Approximate values from a learned model for known or invented materials (not simulated directly)

β-Ga2O3/β-Ga1.75Al0.25O3 interface, strained to β-Al1.25In0.25Ga0.5O3 (001); an ML model of a dielectric-dependent hybrid + SOC (remark: this method failed a lab check); hole barrier from the first layer into the second: 0.00 eV
β-Al1.25In0.25Ga0.5O3/β-Al0.5Lu0.25Sc1.25O3 on β-Ga2O3(010); an ML model of a dielectric-dependent hybrid + SOC (remark: this method failed a lab check); hole barrier from the first layer into the second: -0.39 eV
NaSbO3/Pb0.5Ba0.5TiO3 interface, strained to Sr0.5Pb0.5Zr0.5Sn0.5O3 (001); an ML model of a dielectric-dependent hybrid + SOC (remark: this method failed a lab check); hole barrier from the first layer into the second: -1.15 eV
β-Ga1.5Al0.5O3/β-Al0.5In0.25Ga1.25O3 interface, strained to β-AlIn0.25Ga0.75O3 (001); an ML model of a dielectric-dependent hybrid + SOC (remark: this method failed a lab check); hole barrier from the first layer into the second: -0.05 eV
Pb0.5Ca0.5TiO3/BiAlO3 interface, strained to LSAT (001); an ML model of a dielectric-dependent hybrid + SOC (remark: this method failed a lab check); hole barrier from the first layer into the second: 0.85 eV
β-Al1.25In0.25Ga0.5O3/β-In0.25Al0.75GaO3 interface, strained to β-AlGaO3 (−201); an ML model of a dielectric-dependent hybrid + SOC (remark: this method failed a lab check); hole barrier from the first layer into the second: -0.17 eV
LaScO3/PbZrO3 interface, strained to NdScO3 (001); an ML model of a dielectric-dependent hybrid + SOC (remark: this method failed a lab check); hole barrier from the first layer into the second: -0.84 eV
PbTiO3/La0.5Y0.5Al0.25Sc0.75O3 on LaGaO3(001); an ML model of a dielectric-dependent hybrid + SOC (remark: this method failed a lab check); hole barrier from the first layer into the second: 1.16 eV
Sr0.5Ca0.5Hf0.75Sn0.25O3/PbHfO3 on Ba0.5Ca0.5HfO3(001); an ML model of a dielectric-dependent hybrid + SOC (remark: this method failed a lab check); hole barrier from the first layer into the second: -1.32 eV
BaSnO3/LaInO3 on Sr0.5Pb0.5HfO3(001); an ML model of a dielectric-dependent hybrid + SOC (remark: this method failed a lab check); hole barrier from the first layer into the second: -0.65 eV
AgTaO3/KTaO3 interface, strained to Na0.5Ag0.5NbO3 (001); an ML model of a dielectric-dependent hybrid + SOC (remark: this method failed a lab check); hole barrier from the first layer into the second: 0.79 eV
Ba0.5Ca0.5HfO3/K0.5Ag0.5TaO3 on CaHfO3(001); an ML model of a dielectric-dependent hybrid + SOC (remark: this method failed a lab check); hole barrier from the first layer into the second: -0.56 eV
Ag0.5K0.5NbO3/K0.5Na0.5Ta0.25Nb0.75O3 interface, strained to K0.5Ag0.5TaO3 (001); an ML model of a dielectric-dependent hybrid + SOC (remark: this method failed a lab check); hole barrier from the first layer into the second: 0.32 eV
Bi0.5La0.5InO3/SrZrO3 interface, strained to PbHfO3 (001); an ML model of a dielectric-dependent hybrid + SOC (remark: this method failed a lab check); hole barrier from the first layer into the second: 1.09 eV
BaSnO3/PbTiO3 on KNb0.75Sb0.25O3(001); an ML model of a dielectric-dependent hybrid + SOC (remark: this method failed a lab check); hole barrier from the first layer into the second: -1.69 eV
PbSnO3/SrTi0.25Zr0.75O3 interface, strained to KNbO3 (001); an ML model of a dielectric-dependent hybrid + SOC (remark: this method failed a lab check); hole barrier from the first layer into the second: 0.80 eV
AgNbO3/KNb0.5Ta0.5O3 interface, strained to La0.5Y0.5AlO3 (001); an ML model of a dielectric-dependent hybrid + SOC (remark: this method failed a lab check); hole barrier from the first layer into the second: 1.17 eV
Na0.5K0.5TaO3/Na0.5K0.5NbO3 interface, strained to SrSnO3 (001); an ML model of a dielectric-dependent hybrid + SOC (remark: this method failed a lab check); hole barrier from the first layer into the second: -0.21 eV
LaLu0.5Al0.5O3/KTaO3 interface, strained to SrTiO3 (001); an ML model of a dielectric-dependent hybrid + SOC (remark: this method failed a lab check); hole barrier from the first layer into the second: 0.43 eV
Sr0.5Ca0.5Zr0.25Ti0.75O3/KTaO3 interface, strained to SrSnO3 (001); an ML model of a dielectric-dependent hybrid + SOC (remark: this method failed a lab check); hole barrier from the first layer into the second: 0.09 eV
Sr0.5Ba0.5ZrO3/BaTiO3 interface, strained to KTaO3 (001); an ML model of a dielectric-dependent hybrid + SOC (remark: this method failed a lab check); hole barrier from the first layer into the second: -0.76 eV
Sr0.5Pb0.5TiO3/SrZr0.5Sn0.5O3 on AgTaO3(001); an ML model of a dielectric-dependent hybrid + SOC (remark: this method failed a lab check); hole barrier from the first layer into the second: 1.69 eV
La0.5Y0.5ScO3/Ba0.5Sr0.5Zr0.25Ti0.75O3 on KTaO3(001); an ML model of a dielectric-dependent hybrid + SOC (remark: this method failed a lab check); hole barrier from the first layer into the second: -0.11 eV
PbZrO3/Pb0.5Ba0.5SnO3 interface, strained to PbSnO3 (001); an ML model of a dielectric-dependent hybrid + SOC (remark: this method failed a lab check); hole barrier from the first layer into the second: 0.90 eV